Estimated by a model fitted to DFT

| crystal | theory | remark | work of separation (WoS) [J/m^2] |
|---|---|---|---|
| P4/mmm NbIr(100) on R-3m Sr2NBr(10-14) | ML-r²SCAN+rVV10 | this method failed a lab check: work of separation | 2.05 |
| P-3m1 Ge2Sb2Te5(0001) on P63/m Si3N4(10-10) | ML-r²SCAN+rVV10 | - | 0.75 |
| Pm-3n Mo3Ge(111) on Pbcn Mo2C(101) | ML-r²SCAN+rVV10 | - | 5.12 |
| PbSb2O6 (11-20)/SiC (111)B [F-43m] interface | ML-r²SCAN+rVV10 | - | 3.39 |